Surrogate-model predictions

| Formula | Method | Remark | Work of separation [J/m²] |
|---|---|---|---|
| PbSe(100) on top of HoNiSb(110) | surrogate r²SCAN+rVV10 | - | 1.2 |
| Pb(001) on Co-ended CoSi(111) (FeSi structure) | surrogate r²SCAN+rVV10 | this method has passed no lab check, and failed one on pairs that react | 1.56 |
| Fe<sub>3</sub>Al<sub>2</sub>Si<sub>4</sub>(021) on top of ZrTe<sub>2</sub>(0001) | surrogate r²SCAN+rVV10 | - | 0.84 |
| TiAl(101) on Al2SiO5(101) (andalusite structure) | surrogate r²SCAN+rVV10 | this method failed a lab check: a work of adhesion's change between two substrates | 1.22 |